Q: What does ML-DFT (r2SCAN) give for VCrFePt20Rh5 (P3m1)?
A: The plasma frequency is 4.13 eV.